ML estimates for materials that may not exist:

Formula	Space group	Theory	Remark	top zone-centre optical mode [cm-1]
Na2Zr2V4Cu2Sb2O21	C2/m	ML-DFT-r2SCAN	without LO-TO splitting	937